Estimates from a network trained on simulations for real and hypothetical materials (not simulated directly):

[ML-r2SCAN+rVV10 with HSE06 band edges] Imma MgB7(011) on Fd-3m Si(110), fit 3: valence offset (film less substrate) = -0.33 eV
[ML-r2SCAN+rVV10 with HSE06 band edges] copper cadmium germanium sulfide (110) on top of LSO(10-1): valence offset (film less substrate) = 2.78 eV
[ML-r2SCAN+rVV10 with HSE06 band edges] Fm-3m LiF(100) on Pbcn MgNb2O6(110), fit 2: valence offset (film less substrate) = -2.21 eV
[ML-r2SCAN+rVV10 with HSE06 band edges] bismuth sulfide (100) on top of indium phosphide (110): valence offset (film less substrate) = -1.01 eV